# ML estimates for known or invented materials (not calculations)

| Formula | Space group | Method | Intraband plasma frequency [eV] |
|---|---|---|---|
| MgZnPd6 | Amm2 | ML-r2SCAN | 4.62 |
| MnPt5Ga7 | Imm2 | ML-r2SCAN | 3.49 |
| Sr6Pt2F | Cmmm | ML-r2SCAN | 2.28 |
| Bi11O2 | P1 | ML-r2SCAN | 2.18 |
| Ti6Al16V3W3 | R3m | ML-r2SCAN | 1.98 |
| HoRu2IrAl4 | R-3m | ML-r2SCAN | 4.14 |
| As4ZnIn | C2/m | ML-r2SCAN | 3.04 |
| Hf2In14Fe2Si6C | Pmmm | ML-r2SCAN | 2.55 |